# Approximate values from a learned model for known or invented materials

We ran ML-r2SCAN on ordered Zn₀.₅Hg₀.₅S [Pna2₁] and found that its largest electromechanical coupling k_t² is 1.41 %.